Output of a DFT surrogate for possibly hypothetical materials (not calculations):

crystal & symmetry & functional & shear modulus [GPa] \\
\hline
MnHf(BO3)2 & R-3, No. 148 & ML-DFT (r2SCAN) & 68 \\